Within ML-HSE06, CsYCdSe3 (Cmcm) is found to have a predicted band gap of 3.08 eV. Within ML-r²SCAN+rVV10, monolayer α-In2Se3 (tetrahedral In down) on TaSe2 is found to have a unrelaxed work of separation of 0.24 J/m². Within ML-r²SCAN, the (40-1) surface of KOsOBr4 (C2/m) is found to have an ionization energy of 6.13 eV. The (0001) surface plane of TlLaTe2 (R-3m) was studied in ML-r²SCAN+rVV10, where its surface energy equals 0.27 J/m2. Within ML-r²SCAN, Cs6OTe2 (P-3m1) is found to have a mean electron effective mass of 0.34 m_e. Within ML-r²SCAN+rVV10, an isolated Mn solute atom in P (R-3m) is found to have a heat of solution from its element of 0.17 eV. Within ML-r²SCAN, K4Rb2Na15PdF2 (P-31m) is found to have a plasma frequency of 3.49 eV. Within ML-HSEsol, Cd3Te2S (P3m1) is found to have a static dielectric constant of 9.8. Within ML-r²SCAN+rVV10 with HSE06 band edges, the R-3m Ba3As2O8(0001)/F-43m GaN(110) heterojunction is found to have a valence offset (film less substrate) of -1.93 eV. Within ML-r²SCAN with HSE06 band edges, a Te atom occupying a Bi lattice site (Te_Bi) in Bi2O3 (C2/m) (remark: further charges may be stable) is found to have a transition level above valence band (+1/0) of 2.55 eV. Within ML-r²SCAN+rVV10, C12Cl15NO5S (P21) is found to have a mean electron effective mass of 8.7 m_e. RaZr5S8 (C2/m) was studied in ML-HSE06, where its predicted band gap equals 0.00 eV.